{"formula": "monoclinic Al2Se5", "sg": "C2/m", "xc": "ML-r²SCAN", "static dielectric constant κ": 20.6}